Surrogate-model predictions

We ran ML-predicted r2SCAN+rVV10 on Fe2B(001) on TiB2(0001) and found that its ideal work of separation (W_sep) is 5.74 J m-2.

We ran ML-predicted r2SCAN+rVV10 on YAg(110) on tetragonal MoO2(101) and found that its ideal work of separation (W_sep) is 2.99 J m-2.

When TiC(100) on YAg(110) is calculated with ML-predicted r2SCAN+rVV10, the ideal work of separation (W_sep) is 2.37 J m-2.

We ran ML-predicted r2SCAN+rVV10 on TiAl(101) deposited on FeB-type TiSi(210) (remark: this method has passed no lab check, and failed one on pairs that react) and found that its separation work is 3.04 J m-2.

When SrSnO3(001) on GdScO3(001) is calculated with ML-predicted r2SCAN+rVV10, the ideal work of separation (W_sep) is 3.35 J m-2.

We ran ML-predicted r2SCAN+rVV10 on P42/mnm RuO2(110) on I4/mcm Zr2Ni(110) and found that its ideal work of separation (W_sep) is 5.63 J m-2.

We ran ML-predicted r2SCAN+rVV10 on LaZn5(0001) on YH2(111) and found that its ideal work of separation (W_sep) is 1.73 J m-2.

We ran ML-predicted r2SCAN+rVV10 on Al(100) on Mg3NF3(100) (remark: this method failed a lab check: work of separation) and found that its ideal work of separation (W_sep) is 0.77 J m-2.